Machine-learning estimates, not calculations

Crystal  Symmetry  System  Method  Remark  Result
α-quartz SiO2  P3221  Fe on Si's site next to interstitial Cu  estimated HSE06  shallow levels aren't counted  charge-state transition level (0/2-) referenced to the VBM 6.74 eV
3C-silicon carbide  F-43m  lithium–sulfur defect pair (Li_i–S_C)  ML-HSE06  -  binding energy of the complex (S_C^{2+} + Li_i^{+} → (S_C-Li_i)^{3+}, positive means attraction) -0.96 eV
monoclinic HfO2  P21/c  Al on Hf's site next to Li on Hf's site  surrogate HSE06  -  binding energy of the complex (Fermi energy at the conduction band edge, positive means attraction) -0.17 eV
theta-aluminium oxide  -  hafnium–carbon defect pair (Hf_Al–C_Al)  ML-predicted HSE06  shallow levels aren't counted  charge-state transition level (0/-) referenced to the VBM 5.36 eV
diamond-cubic carbon  -  beryllium interstitial migration, doubly positive  ML-predicted r²SCAN  -  migration barrier 1.05 eV
cubic gallium(III) arsenide  -  strontium–oxygen defect pair (Sr_Ga–O_As)  estimated HSE06  -  binding energy of the complex (neutral pair from neutral constituents, positive means attraction) 2.67 eV
cubic scandium(III) oxide  -  nickel–tellurium defect pair (Ni_i–Te_O)  ML-estimated HSE06  -  binding energy of the complex (Te_O^{0} + Ni_i^{2+} → (Te_O-Ni_i)^{2+}, positive means attraction) 0.76 eV
alpha-quartz germanium oxide  P3121  manganese–aluminum defect pair (Mn_i–Al_Ge)  surrogate HSE06  shallow levels aren't counted  charge-state transition level (2+/+) referenced to the VBM 0.29 eV
bixbyite indium sesquioxide  Ia-3  chromium–hafnium defect pair (Cr_i–Hf_In)  estimated HSE06  shallow levels aren't counted  charge-state transition level (3+/2+) referenced to the VBM 1.76 eV
wurtzite gallium(III) nitride  -  copper–tantalum defect pair (Cu_i–Ta_Ga)  estimated HSE06  -  binding energy of the complex (neutral pair from neutral constituents, positive means attraction) 1.22 eV
rhombohedral yttrium oxyfluoride  -  tungsten interstitial migration, singly positive  ML-predicted r²SCAN  -  migration barrier 1.66 eV
rutile stannic oxide  P42/mnm  chlorine–niobium defect pair (Cl_i–Nb_Sn)  estimated HSE06  -  binding energy of the complex (Nb_Sn^{+} + Cl_i^{+} → (Nb_Sn-Cl_i)^{2+}, positive means attraction) -0.05 eV
beta-gallia  -  zinc–molybdenum defect pair (Zn_Ga–Mo_Ga)  ML-HSE06  -  binding energy of the complex (Mo_Ga^{3+} + Zn_Ga^{-} → (Mo_Ga-Zn_Ga)^{2+}, positive means attraction) 1.31 eV
2H-molybdenum(IV) sulfide  P63/mmc  beryllium–tin defect pair (Be_i–Sn_Mo)  ML-predicted HSE06  -  binding energy of the complex (Sn_Mo^{2-} + Be_i^{2+} → (Sn_Mo-Be_i)^{0}, positive means attraction) 2.14 eV
rhombohedral lanthanum aluminum oxide  R-3c  scandium–germanium defect pair (Sc_La–Ge_La)  surrogate HSE06  -  binding energy of the complex (Ge_La^{3-} + Sc_La^{0} → (Ge_La-Sc_La)^{3-}, positive means attraction) 0.19 eV
cubic gallium antimonide  -  tungsten–aluminum defect pair (W_Ga–Al_Ga)  ML-estimated HSE06  -  binding energy of the complex (neutral pair from neutral constituents, positive means attraction) 0.06 eV